ML estimates for known or invented materials (not simulated directly):

| Formula | Functional | Remark | n-type Schottky barrier height [eV] |
|---|---|---|---|
| BaMg2Sb2(0001) contacted by ZrN(100) | ML-r2SCAN+rVV10 with HSE06 band edges | this method failed a lab check | 0.05 |